At the ML-DFT-r2SCAN level, NbV$_2$Sr$_2$ (space group I4/mmm) shows a resistivity scaling figure of merit ρλ for the best axis of 18.8 ×10⁻¹⁶ Ω m².
At the ML-DFT-r2SCAN level, Pd2AuZn (space group P4mm) shows a lowest bare plasma energy over all polarisations of 6.21 eV.
At the ML-DFT-r2SCAN level, Ba$_4$Pd$_2$Ga (space group R$\bar{3}$m) shows an elastic stiffness constant C$_{13}$ of 14 GPa.
According to ML-DFT-r2SCAN, Zr16Al47S (space group I4/mmm) has an elastic modulus (E) of 213 GPa.
At the ML-r²SCAN + SOC level, Ba2Mg5Ge8O22(OH)2 (space group P2/m) shows a spin-splitting energy ΔE (VB) of 0.00 meV.
According to ML-DFT-r2SCAN, Sc5Rh2Al4 (space group Pbam) has a spectral width of the hyperbolic regime of 0.000 eV.
According to ML-r²SCAN+rVV10, R$\bar{3}$c LaAlO$_3$(10$\bar{1}$4) on an I$\bar{4}$2d CuGaTe$_2$(110) substrate has an interface dipole Δ of -1.02 eV.
According to ML-DFT-r2SCAN, W$_5$PtZn$_4$ (space group P4/mmm) has an E$_{coh}$ (SOC) of 4.85 eV/atom.
According to ML-DFT-r2SCAN, MnSn$_2$S$_4$ (space group Cmmm) has a mean imaginary dielectric constant ε₂ due to interband transitions at wavelengths of 800 to 2500 nm of 9.5.
According to ML-r²SCAN+rVV10, YMgInS$_4$ (space group P4$_1$22) has a predicted direct gap E$_g$^dir of 1.53 eV.
At the ML-DFT-r2SCAN level, Tl2LiPaS4 (space group P2/m) shows a r²SCAN bandgap excluding SOC of 1.04 eV.
At the ML-r²SCAN+rVV10 level, MnZrS4 (space group I4122) shows a Θ$_{CW}$ of -10 K.
According to ML-DFT-r2SCAN, HgBi2ZrO6 (space group R3) has a hydrostatic d coefficient magnitude of 29.63 pC/N.
At the ML-DFT-r2SCAN level, SrRuB (space group P$\bar{6}$m2) shows a (ρλ)_max (worst transport axis) of 68 ×10⁻¹⁶ Ω m².
According to ML-r²SCAN+rVV10 with HSE06 band edges, Fd$\bar{3}$m Si(100)/C2/c ZrMo$_2$O$_8$(11$\bar{1}$) has a conduction-band offset (Si minus ZrMo$_2$O$_8$) of 0.11 eV.
At the ML-DFT-r2SCAN level, Pr2Ti6Al3GeIrPt9 (space group R-3) shows a mean imaginary dielectric constant ε₂ due to interband transitions at wavelengths of 800 to 2500 nm of 33.8.
At the ML-DFT-r2SCAN level, Hf$_2$TiGa$_3$ (space group P6$_3$/mmc) shows an ε$_2$ at 1.5 eV excluding the intraband (Drude) term of 23.9.
At the ML-DFT-r2SCAN level, CsKPdC2 (space group P41212) shows an elastic modulus (E) of 36.0 GPa.
According to ML-r²SCAN+U shifted to the HSE06 gap, Rb$_3$WF$_8$ (space group Cmc2$_1$) has a n (E ∥ c, λ = 589 nm) of 1.56.
According to ML-r²SCAN+rVV10, P$\bar{6}$m2 MoP(10$\bar{1}$1) on a P$\bar{6}$2m SrP(10$\bar{1}$0) substrate has a shortest nearest-neighbour distance across the interface of 2.45 angstrom.
At the ML-DFT-r2SCAN level, Zr$_2$Ni$_5$GeGa$_2$ (space group P4/mbm) shows a minimum plasma energy ħω_p of 2.31 eV.
According to ML-DFT-r2SCAN, HfTh$_2$Be$_9$Cl$_6$O$_{12}$ (space group Cmm2) has an infrared intensity sum of 22803 km/mol.
At the ML-DFT-r2SCAN level, La$_2$Pd$_3$Zn$_4$Sc (space group P$\bar{4}$m2) shows an abs. cross section per particle volume (small sphere in water, 400–700 nm) of 23.0 μm²/μm³.
At the ML-r²SCAN+rVV10 shifted to the HSE06 gap level, GaAsF$_4$ (space group P4/n) shows an Abbe number of 30.9.